SrO3 [Aea2], Na substituting for Sr / an ML model of the study of a defect (r2SCAN, against HSE06's band edges, with one trapped carrier's self-interaction removed) (remark: further charges may be stable) / defect formation energy E_f (EF at midgap, most favorable chemical potentials) -0.76 eV
Sr3LaBi3 [Cmce], Zr substituting for La / an ML model of the study of a defect (r2SCAN+rVV10, against HSE06's band edges) (remark: further charges may be stable) / defect formation energy E_f (EF at midgap, most favorable chemical potentials) 1.02 eV
Cu2ZnSiTe4 [Pmn21], P substituting for Si, in the growth that favours it most / ML-r2SCAN with HSE06 band edges (remark: further charges may be stable) / ΔHf (EF = E_VBM + Eg/2) 1.77 eV
Sb2S3 [Pnma], antisite S on the Sb sublattice, in the growth that favours it most / ML-r2SCAN+rVV10 with HSE06 band edges (remark: further charges may be stable) / ΔHf (EF = E_VBM + Eg/2) 0.82 eV
Ca2GeO4 [I4/mmm], interstitial H, in the growth that favours it most / ML-r2SCAN with HSE06 band edges (remark: further charges may be stable) / ΔHf (EF = E_VBM + Eg/2) 1.20 eV
AgAlSeTe [I212121], Te vacancy, in the growth that favours it most / ML-r2SCAN with HSE06 band edges (remark: further charges may be stable) / ΔHf (EF = E_VBM + Eg/2) 2.09 eV
YSc3O6 [P21/m], Li interstitial defect / an ML model of the study of a defect (r2SCAN, against HSE06's band edges) (remark: further charges may be stable) / defect formation energy E_f (EF at midgap, most favorable chemical potentials) -1.16 eV
GaTe [P63/mmc], In substituting for Te, in the growth that favours it most / ML-r2SCAN+rVV10 with HSE06 band edges (remark: further charges may be stable) / ΔHf (EF = E_VBM + Eg/2) 1.42 eV
TaCuAgTeAuSe3 [P21/m], Cl substituting for Se, in the growth that favours it most / ML-r2SCAN with HSE06 band edges (remark: further charges may be stable) / ΔHf (EF = E_VBM + Eg/2) 1.49 eV
Y2WO6 [P212121], Ge substituting for Y, in the growth that favours it most / ML-r2SCAN with HSE06 band edges (remark: further charges may be stable) / ΔHf (EF = E_VBM + Eg/2) 0.72 eV
ScGa3N4 [Cm], Si substituting for Ga, in the growth that favours it most / ML-r2SCAN with HSE06 band edges (remark: further charges may be stable) / ΔHf (EF = E_VBM + Eg/2) -0.81 eV
YNbO4 [C2/c], interstitial C, in the growth that favours it most / ML-r2SCAN with HSE06 band edges (remark: further charges may be stable) / ΔHf (EF = E_VBM + Eg/2) 3.49 eV
InGaSe3 [C2/m], Se vacancy, in the growth that favours it most / ML-r2SCAN+rVV10 with HSE06 band edges (remark: further charges may be stable) / ΔHf (EF = E_VBM + Eg/2) 0.98 eV
NaReO4 [P-1], interstitial H / an ML model of the study of a defect (r2SCAN, against HSE06's band edges) (remark: further charges may be stable) / defect formation energy E_f (EF at midgap, most favorable chemical potentials) 0.63 eV
SrGaAlS4 [P4/nbm], Li on Sr's site, in the growth that favours it most / ML-r2SCAN with HSE06 band edges (remark: further charges may be stable) / ΔHf (EF = E_VBM + Eg/2) 0.59 eV
Al2Te5 [C2/m], N substituting for Te, in the growth that favours it most / ML-r2SCAN+rVV10 with HSE06 band edges (remark: further charges may be stable) / ΔHf (EF = E_VBM + Eg/2) 1.94 eV
ScBi3Te6 [R-3m], Te interstitial, in the growth that favours it most / ML-r2SCAN+rVV10 with HSE06 band edges (remark: further charges may be stable) / ΔHf (EF = E_VBM + Eg/2) 1.77 eV
Cu2SiSeO2 [Imm2], antisite O on the Se sublattice, in the growth that favours it most / ML-r2SCAN with HSE06 band edges (remark: further charges may be stable) / ΔHf (EF = E_VBM + Eg/2) 1.08 eV
Ge2TeSe [R3m], As substituting for Ge, in the growth that favours it most / ML-r2SCAN+rVV10 with HSE06 band edges (remark: further charges may be stable) / ΔHf (EF = E_VBM + Eg/2) 0.32 eV
BaBe2Bi2 [P-3m1], Be interstitial, in the growth that favours it most / ML-r2SCAN+rVV10 with HSE06 band edges (remark: further charges may be stable) / ΔHf (EF = E_VBM + Eg/2) 1.90 eV
BaZnP2O7 [P-1], H interstitial defect, in the growth that favours it most / ML-r2SCAN with HSE06 band edges (remark: further charges may be stable) / ΔHf (EF = E_VBM + Eg/2) 1.23 eV
Ca2PrNbO6 [Pc], O vacancy, in the growth that favours it most / ML-r2SCAN with HSE06 band edges (remark: further charges may be stable) / ΔHf (EF = E_VBM + Eg/2) -0.55 eV
ZnTiO3 [R-3], Na substituting for Zn / an ML model of the study of a defect (r2SCAN, against HSE06's band edges) (remark: further charges may be stable) / defect formation energy E_f (EF at midgap, most favorable chemical potentials) 0.37 eV
Ba4MgSi2N6 [Fddd], Pt substituting for Ba, in the growth that favours it most / ML-r2SCAN with HSE06 band edges (remark: further charges may be stable) / ΔHf (EF = E_VBM + Eg/2) 3.45 eV
Ba2ZrO4 [I4/mmm], Nb substituting for Zr / an ML model of the study of a defect (r2SCAN, against HSE06's band edges, with one trapped carrier's self-interaction removed) (remark: further charges may be stable) / defect formation energy E_f (EF at midgap, most favorable chemical potentials) -0.89 eV
Cd4Se3O [Pm], Te interstitial defect / an ML model of the study of a defect (r2SCAN, against HSE06's band edges) (remark: further charges may be stable) / defect formation energy E_f (EF at midgap, most favorable chemical potentials) 1.50 eV
Ba8La10O5(BO3)12 [P-1], O vacancy, in the growth that favours it most / ML-r2SCAN with HSE06 band edges (remark: further charges may be stable) / ΔHf (EF = E_VBM + Eg/2) 0.15 eV
Ba2HfO4 [I4/mmm], Ba vacancy, in the growth that favours it most / ML-r2SCAN with HSE06 band edges (remark: further charges may be stable) / ΔHf (EF = E_VBM + Eg/2) 0.64 eV
Ag2In2Se3S [C2], interstitial Bi / an ML model of the study of a defect (r2SCAN+rVV10, against HSE06's band edges) (remark: further charges may be stable) / defect formation energy E_f (EF at midgap, most favorable chemical potentials) 2.06 eV
HfZr3O8 [I-42m], interstitial H / an ML model of the study of a defect (r2SCAN, against HSE06's band edges, with one trapped carrier's self-interaction removed) (remark: further charges may be stable) / defect formation energy E_f (EF at midgap, most favorable chemical potentials) 1.13 eV
YScO2Se [P21/m], Ag on Sc's site, in the growth that favours it most / ML-r2SCAN with HSE06 band edges (remark: further charges may be stable) / ΔHf (EF = E_VBM + Eg/2) 1.43 eV
Cu3Ga3Te4Se2 [C2], Mg substituting for Ga, in the growth that favours it most / ML-r2SCAN+rVV10 with HSE06 band edges (remark: further charges may be stable) / ΔHf (EF = E_VBM + Eg/2) 0.23 eV